{"compound": "CsZn2S4", "space_group": "#2", "method": "ML-r2SCAN+rVV10", "bulk modulus [GPa]": 28.1}
{"compound": "Zn5Sn5Te5S12O18", "space_group": "P-1", "method": "ML-r2SCAN", "remark": "without LO-TO splitting", "highest zone-center phonon [cm⁻¹]": 814}
{"compound": "MgCd2P2", "space_group": "#156", "method": "ML-r2SCAN+rVV10", "hole mass [m_e]": 0.53}
{"compound": "La2InSb", "space_group": "#123", "system": "(110) facet", "method": "ML-r2SCAN+rVV10", "work function [eV]": 3.28}
{"compound": "Zr4TiSnO12", "space_group": "#4", "system": "(30-1) facet", "method": "ML-r2SCAN", "ionization energy [eV]": 7.14}
{"compound": "monolayer PtTe2 on Au(100)", "method": "ML-r2SCAN+rVV10", "unrelaxed work of separation [J/m²]": 1.06}
{"compound": "glassy Fe50Nb8B42", "method": "ML-r2SCAN", "remark": "a learned potential made the glass", "formation energy [eV/atom]": -0.08}
{"compound": "melt-quenched amorphous Fe45Ca36Pt19", "method": "ML-r2SCAN", "remark": "a learned potential made the glass", "density [g/cm³]": 5.95}
{"compound": "K2Ta2O3F6", "space_group": "#64", "method": "ML-r2SCAN", "hole mass [m_e]": 3.6}
{"compound": "CaCo2Ge2", "space_group": "#8", "method": "ML-r2SCAN", "bulk modulus [GPa]": 85}
{"compound": "ZnSSe (87.5% Se)/AlAsP (12.5% P) on a (110) GaAs substrate", "method": "ML-HSE06 with spin–orbit coupling", "remark": "this method failed a lab check", "electron barrier from the first layer into the second [eV]": 0.15}
{"compound": "glassy (GeO2)0.773(Al2O3)0.166(Ta2O5)0.061", "method": "ML-HSE06", "remark": "a learned potential made the glass", "predicted gap with tail states [eV]": 4.78}
{"compound": "KPS2", "space_group": "#9", "method": "ML-DD-r2SCANH", "predicted band gap [eV]": 4.06}
{"compound": "single-layer ZrS3 in contact with IrTe2", "method": "ML-r2SCAN+rVV10 with HSE06 band edges", "remark": "this method failed a lab check", "electron barrier [eV]": 0.43}
{"compound": "Nd2Er2Se3O3", "space_group": "#3", "method": "ML-r2SCAN", "shear modulus [GPa]": 41.8}
{"compound": "Na2MoFeO4", "space_group": "P2/m", "method": "ML-HSE06", "predicted band gap [eV]": 1.57}
{"compound": "Ir5Ga6", "space_group": "#71", "system": "(011) facet", "method": "ML-RPBE", "adsorption energy of CO by RPBE [eV]": -1.72}
{"compound": "amorphous Sb18Ga21Te45Se16", "method": "an ML model of a learned potential", "density [g/cm³]": 5.39}
{"compound": "TiGe2–ZnO(0001) interface", "method": "ML-r2SCAN with HSE06 band edges", "remark": "this method failed a lab check", "electron barrier [eV]": -0.84}
{"compound": "Li2HgBr4", "space_group": "#65", "method": "ML-DD-r2SCANH with spin-orbit coupling", "predicted band gap [eV]": 4.01}
{"compound": "FeCo18Pd3", "space_group": "#216", "method": "ML-r2SCAN, quasi-harmonic to first order", "mean linear thermal expansion at 300 K by r2SCAN [10⁻⁶/K]": 11.6}
{"compound": "LaAl0.25In0.75O3/Sr0.5Pb0.5Zr0.25Sn0.75O3 on a (001) LaGaO3 substrate", "method": "an ML model of a dielectric-dependent hybrid with spin–orbit coupling", "remark": "this method failed a lab check", "electron barrier from the first layer into the second [eV]": -0.90}
{"compound": "GdSn2", "space_group": "#63", "method": "ML-r2SCAN", "plasma frequency [eV]": 4.34}
{"compound": "Li2Ca2CuSn2Te6", "space_group": "#166", "method": "ML-HSE06", "predicted band gap [eV]": 0.00}
{"compound": "Hf8Ti4Co3N9", "space_group": "#194", "method": "ML-r2SCAN, quasi-harmonic to first order", "mean linear thermal expansion at 300 K by r2SCAN [10⁻⁶/K]": 6.9}
{"compound": "Ag2CdSiTe4", "space_group": "#82", "method": "ML-r2SCAN+rVV10", "remark": "without LO-TO splitting", "highest zone-center phonon [cm⁻¹]": 336}
{"compound": "I impurity in Ni at T = 900 K", "method": "ML-r2SCAN", "free energy of segregation to grain boundaries [eV]": -1.30}
{"compound": "a-SiO2/a-HfO2 heterostructure with a ternary oxide interlayer of 75 cation% Pr and 25 cation% Ge", "method": "ML-r2SCAN", "remark": "a learned potential made the glass; this method failed a lab check; the HfO2 is largely crystalline", "threshold shift [V]": -0.486}
{"compound": "Sn29.2Si3.1Zn1.7O66.1 glass", "method": "ML-r2SCAN+rVV10", "remark": "a learned potential made the glass", "formation energy [eV/atom]": -1.82}
{"compound": "tetragonal MoO2(100) contact on CuBS2(101)", "method": "ML-r2SCAN+rVV10 with HSE06 band edges", "remark": "this method failed a lab check", "electron barrier [eV]": 2.16}
{"compound": "NbFe2", "space_group": "#227", "system": "(310) facet", "method": "ML-r2SCAN+rVV10", "work function [eV]": 4.17}
{"compound": "glassy Si0.93Zn0.07O1.197N0.489", "method": "ML-r2SCAN with HSE06's shift", "remark": "a learned potential made the glass; this method failed a lab check", "predicted Tauc gap [eV]": 5.10}